Estimates, from a fitted model

Columns: ML-estimated band gap [electron-volts]; ML-estimated formation enthalpy per atom [eV atom⁻¹]; ML-estimated zero-frequency dielectric constant
RbNa2AsO4: 4.81 -1.99 7.3
HoFe2O4: 0.44 -2.43 20
Cu0.97K0.03I: 3.06 -0.37 6.6
SnYRbS4: 2.53 -1.46 10
Al0.12Ga0.361Rh0.019In0.5P: 1.97 -0.45 12
Hg0.3Zn0.7Se: 1.34 -0.65 12
K0.81Na0.19MnP: 1.07 -0.63 12
Mg0.8Zn0.2Se: 3.66 -1.37 7.3
Ce5As2Se9Cl3: 1.70 -1.73 16
La2Zr0.98Ti0.02S5: 1.89 -2.25 26
Pb0.8Mn0.2O: 2.09 -1.30 20
CdWS4: 2.24 -0.54 10
NiCsPO4: 4.24 -2.22 6.4
KAuV4O12: 1.72 -2.06 12
orthorhombic BNbS4 (space group Ibam): 1.94 -0.81 10
Ba0.76Sr1.24ZnWO6: 3.60 -2.72 25